Estimated by a model fitted to DFT

formula	symmetry	case	functional	remark	result
sapphire (Al2O3)	-	defect pair of a gallium substitutional on aluminum and a nitrogen substitutional on oxygen	estimated DFT-HSE06	shallow levels aren't counted	transition level below conduction band (-1/-3) 0.06 eV
cubic Y2O3	Ia-3	P on Y's site next to Ti on Y's site	ML-DFT-HSE06	shallow levels aren't counted	transition level above valence band (+2/+1) 3.57 eV
beta-Ga2O3	C2/m	P on Ga's site next to interstitial O	surrogate DFT-HSE06	-	binding energy (positive if they attract) (Fermi level at mid-gap) 0.29 eV
α-quartz GeO2	P3121	Se on O's site next to interstitial H	estimated DFT-HSE06	-	binding energy (positive if they attract) (between neutral defects) 0.2 eV
baddeleyite-type HfO2	-	defect pair of a silicon substitutional on hafnium and a nickel interstitial defect	estimated DFT-HSE06	-	binding energy (positive if they attract) (Si_Hf(0) + Ni_i(0) → Si_Hf–Ni_i(0)) 1.39 eV
AlN	-	defect pair of an iodine substitutional on nitrogen and a sodium substitutional on aluminum	ML-DFT-HSE06	-	binding energy (positive if they attract) (Fermi level at the valence band's top) 1.22 eV
bromellite (BeO)	-	defect pair of a silicon substitutional on oxygen and a sodium interstitial defect	ML-DFT-HSE06	-	binding energy (positive if they attract) (Si_O(-1) + Na_i(+1) → Si_O–Na_i(0)) 1.53 eV
α-quartz O2Si	-	defect pair of a beryllium substitutional on silicon and a germanium substitutional on silicon	surrogate DFT-HSE06	shallow levels aren't counted	transition level above valence band (0/-1) 2.15 eV
Si	-	defect pair of a carbon interstitial defect and a sodium interstitial defect	surrogate DFT-HSE06	-	binding energy (positive if they attract) (Fermi level at the conduction band's bottom) 1.12 eV
Si2N2O	Cmc21	N on O's site next to Sc on Si's site	estimated DFT-HSE06	-	binding energy (positive if they attract) (Fermi level at the valence band's top) 2.39 eV
CaF2	Fm-3m, no. 225	interstitial nitrogen diffusion, fluorite-type, triply positive	surrogate DFT-r2SCAN	-	migration barrier 0.99 eV
4H-CSi	-	defect pair of a cadmium substitutional on silicon and a magnesium substitutional on carbon	estimated DFT-HSE06	-	binding energy (positive if they attract) (Cd_Si(-1) + Mg_C(+2) → Cd_Si–Mg_C(+1)) 3.02 eV
β-Si3N4	P63/m	Sn on Si's site next to a vacancy of N	surrogate DFT-HSE06	shallow levels aren't counted	transition level above valence band (+3/+1) 0.14 eV
BN	F-43m, no. 216	defect pair of a potassium substitutional on boron and a copper interstitial defect	ML-DFT-HSE06	-	binding energy (positive if they attract) (between neutral defects) 5.6 eV
cubic diamond (C)	-	defect pair of a carbon self-interstitial and a cobalt interstitial defect	surrogate DFT-HSE06	shallow levels aren't counted	transition level above valence band (0/-1) 3.57 eV
GaN	-	interstitial zinc diffusion, net charge 0	surrogate DFT-r2SCAN	-	migration barrier 0.79 eV